Surrogate-model predictions

| Formula | Symmetry | Case | Functional | Result |
|---|---|---|---|---|
| SiC | P63mc | N migration by the vacancy mechanism, 4H, on C's site, paired with a vacancy of C, charge 0 | ML-predicted r2SCAN | diffusion barrier 3.66 eV |
| monoclinic HfO2 | - | selenium substituting for oxygen beside a beryllium atom occupying a hafnium site | estimated HSE06 | complex binding energy for total charge +6 4.78 eV |